monoclinic GeTeAsSe6 in P21, no. 4; ML-r²SCAN+rVV10; shear modulus: 9.2 GPa
Ni4GeO6 in P-3m1; ML-r²SCAN+U; B0: 188 GPa
monoclinic Mo3Ti4Zn3O20 in P2/c, no. 13; ML-r2SCAN; mh*: 4.1 mₑ
face-centered cubic Au, dilute Ag impurity; ML-r2SCAN; enthalpy of solution from the pure element: -0.20 eV
tetragonal MoSr4BaN4 in P4/nbm, no. 125; ML-r2SCAN; E_form: -0.81 eV/atom
orthorhombic Nd2SrO4 in Pnma, no. 62, O-site vacancy (VO); ML-r²SCAN with HSE06 band edges (remark: further charges may be stable; 4f levels left out); (0/+) donor level above the valence band: 4.21 eV
orthorhombic VNbLi2S4 in Pmma, no. 51; ML-r2SCAN; E_form: -1.43 eV/atom
tetragonal Co2KSi2 in I4/mmm, no. 139; ML-r2SCAN; B0: 41.7 GPa
TaB2(10-11)/ThSiO4(110) interface; ML-r²SCAN+rVV10 with HSE06 band edges (remark: this method failed a lab check); electron barrier height: 2.23 eV
PdRu/HfO2 interface; ML-r2SCAN (remark: a learned potential made the glass; this method failed a lab check); EWF: 4.59 eV
Sr in the Ni matrix (T = 700 K); ML-r2SCAN; free energy of solute segregation to grain boundaries: -2.18 eV
hexagonal Ga3Ge in P63/mmc, no. 194; ML-r2SCAN; E_form: 0.22 eV/atom